* Li5Ni3O6 (space group C2/c): ML-r2SCAN electron band mass 4.7 m_0
* Lu5CrBiO12 (space group C2): ML-HSE06 predicted bandgap energy 1.59 eV
* ordered Sn0.875Ge0.125O2 (space group Immm), hydrogen interstitial: ML-DD-RSH-CAM (remark: further charges may be stable) (1+/0) CTL above the VBM 4.14 eV
* Cd3BiF9 (space group P4/nmm): ML-r2SCAN clamped-ion dielectric permittivity ε(∞) 2.80
* Al12ZnTe9S4 (space group P3221), sulfur-on-zinc antisite defect: ML-r2SCAN+rVV10 with HSE06 band edges (remark: further charges may be stable) (1+/0) CTL above the VBM 0.33 eV
* CuMg2SnS4 (space group P-1), (112) surface, from the bulk band edges: ML-HSE06 ionization potential 5.24 eV
* Ti2CrCdSeO10 (space group Pbcm): ML-r2SCAN electron band mass 5.3 m_0
* crystalline Pt3MoC4–a-ZrO2 interface, with 4.5 O/nm² at the interface: ML-r2SCAN (remark: a learned potential made the glass; this method failed a lab check) WF_eff 4.53 eV
* Be2GeRuO6 (space group P2/m), temperature: 300: ML-r2SCAN isotopically pure average lattice thermal conductivity at 300 K (r2SCAN, BTE) 31.8 W/mK
* Rh3CdPt (space group Pm-3m): ML-r2SCAN, quasi-harmonic to first order α_V/3 at 300 K (r2SCAN) 10.5 ppm/K
* ZrN (space group Fm-3m), (100) surface: ML-RPBE RPBE adsorption energy of H -0.08 eV
* Cu8ZnIn2 (space group Immm), (112) surface: ML-r2SCAN specific surface energy 1.21 J m-2